Calculated results with some random noise added

bulk 2H-WS2, chlorine atom occupying a sulfur site by approximate HSE06 (remark: at or just beyond a band edge in HSE06) -> transition level above valence band (0/-1) 1.91 eV
monoclinic HfO2, nearest-neighbor pair of a H interstitial and C substituting for O by approximate HSE06 -> E(-1/-3) − E_VBM 5.4 eV
α-GaN, nearest-neighbor pair of a P_N substitution and C on the N site by approximate HSE06 -> transition level above valence band (+3/+1) 0.73 eV
bulk 2H-WSe2, substitutional tantalum on the tungsten sublattice beside a N_Se substitution by approximate HSE06 -> transition level for -1/-2 relative to the VBM 1.05 eV
bixbyite Y2O3, Ge_Y-V_O pair by approximate HSE06 -> ε(+1/-1) − E_V 4.27 eV
θ-Al2O3, Al vacancy by approximate HSE06 -> thermodynamic -1/-2 level above the valence band 1.86 eV
rutile SnO2, complex of Al in place of one Sn atom and N replacing an O atom by approximate HSE06 (remark: Al_Sn–N_O(+3) has rearranged away from the named sites) -> transition level above valence band (+3/-1) 1.57 eV
ZrSiO4 (space group I41/amd), substitutional phosphorus on the silicon sublattice paired with a hydrogen atom at an interstitial site by approximate HSE06 -> transition level above valence band (0/-2) 6.26 eV
monoclinic ZrO2, interstitial H adjacent to one Ca atom in place of a host Zr atom by approximate HSE06 (remark: the host may rearrange around Ca_Zr–H_i(+1)) -> thermodynamic charge transition level (+1/-1) from the valence band 0.85 eV
4H-SiC, vanadium at the silicon position neighboring a fluorine interstitial defect by approximate HSE06 -> double acceptor level (2-/-) above Ev 2.34 eV
α-quartz SiO2 (space group P3221), Ga on Si's site next to Ge on Si's site by approximate HSE06 -> transition level above valence band (+1/0) 0.23 eV
HfZrO4 (space group Pc), W replacing a Hf atom, an ordered alloy by approximate HSE06 (remark: some electrons of W_Hf(-3) may be the host's own; some electrons of W_Hf(-4) may be the host's own) -> -3/-4 charge-state transition energy above the VBM 5.26 eV